Q: What does ML-DFT-r2SCAN give for AgSe$_{2}$O$_{7}$ (P-1) (T/K = 300)?
A: The median lifetime (heat carriers) is 3.60 ps.

Q: What does ML-DFT-r2SCAN give for MgHgSn2P4 (I-4) (at 300 K)?
A: The median lifetime (heat carriers) is 59 ps.